Estimates for ideal, clean interfaces

fcc Co(100) on a rhombohedral NiCl2(0001) substrate by ML-predicted r²SCAN+rVV10 (remark: this method failed a lab check: work of separation) -> work of separation per unit area 0.2 J m⁻²
Fm-3m LaTe(100) on Pnnm OsSb2(101) by ML-predicted r²SCAN+rVV10 (remark: this method failed a lab check: work of separation) -> work of separation per unit area 1.8 J m⁻²